Sc4Bi4MoW3O24 (space group P-31c) by ML-DFT-r2SCAN → CBM effective mass 1.8 m₀
orthorhombic perovskite dysprosium cobaltite by ML-r2SCAN+U → CBM effective mass 1.4 m₀
thallium tetrachlorogallate (TlGaCl4) (space group Pnma) by ML-r2SCAN+rVV10 → CBM effective mass 1.2 m₀
GaAg8B7Se16 (space group P-42m) by ML-DFT-r2SCAN → CBM effective mass 0.23 m₀
Cs2GaBr4F2 (space group C2/m) by ML-r2SCAN+rVV10 → CBM effective mass 5 m₀
Ge13H11ClN2OPt (space group P-1) by ML-r2SCAN+rVV10 → CBM effective mass 0.8 m₀
C16H17ClO6 (space group C2) by ML-r2SCAN+rVV10 → CBM effective mass 9 m₀
MnTlNpO6 (space group C2/c) by ML-DFT-r2SCAN → CBM effective mass 3 m₀